# Properties predicted by machine learning for materials that may not exist (not first-principles results)

crystal  symmetry  theory  total (electronic + ionic) dielectric constant
Ba2Li2Se3  C2/m  ML-r²SCAN and r²SCAN+rVV10  11.5
Sr₇Fe₃CN₈  No. 12  ML-r²SCAN and HSE06  15.7
CsNi3PbS5  C2  ML-r²SCAN and r²SCAN+rVV10  14.2
Hf₂TiRu₄Sb₄  No. 121  ML-DFT-r2SCAN  27.9
Cs₂Te  No. 225  ML-HSEsol  6.31
YMo₃(BO₃)₄  No. 155  ML-r²SCAN+U and HSE06  10.4
InGa₃P₄  No. 215  ML-r²SCAN and r²SCAN+rVV10  11.7
Li₂NbAlCdO₆  No. 72  ML-DFT-r2SCAN  20.6